Rough figures, taken from calculations and perturbed at random.

Approximate HSE06+SOC | the GaAs1−xSbx (x = 0.75)–InxGa1−xAs (x = 0.9375) heterointerface, strained to GaSb (001) | valence-band edge of GaAs0.25Sb0.75 above that of In0.9375Ga0.0625As | 0.6 eV
For Sb in place of N at the interface of Al0.25Ga0.75N on GaN(0001) (2.85×10¹⁴ per cm²), we find the approximate DFT-r2SCAN interfacial segregation energy relative to bulk GaN to be about -0.01 eV.
According to approximate DFT-HSE06, the 3D migration energy barrier E_m for interstitial O diffusion in calcium difluoride (Fm-3m, fluorite-type, q = -2) (remark: In r2SCAN a form with the displaced host atom further from the guest, or the host further rearranged, lies up to 0.1 eV below the lowest compact form) equals about 1.7 eV.
Our approximate r2SCAN (VASP, relaxed, force limit: 0.01, spin orbit: False) estimate of the Φ_Bn shift for the Sb-for-Ge substitution in the amorphous layer of the Ti0.50(Si,Ge)0.50/Si0.5Ge0.5 junction (wide sample 8, site 4, local environment: 1 Ti, 3 Ge, 1 Si) is -0.2 eV.
Question: For F on O's site next to a vacancy of Sn in α-SnO (P4/nmm), what is the complex binding energy (> 0 is attractive) for F_O^{+} + V_Sn^{2-} -> (F_O–V_Sn)^{-} in approximate DFT-r2SCAN? Answer: 0.54 eV.
The approximate DFT-HSE06 result for the complex binding energy (> 0 is attractive) for neutral pair from neutral constituents of a Cu interstitial neighboring Mg incorporated on the Al sublattice in alpha-aluminum(III) oxide (R-3c) (remark: Mg_Al–Cu_i can rearrange into a lower defect) is about 7.8 eV.
This section concerns GaSb/In0.5Al0.5As0.5Sb0.5 on GaSb(001), whose valence-band edge of GaSb above that of In0.5Al0.5As0.5Sb0.5 in approximate HSE06+SOC is 0.39 eV.
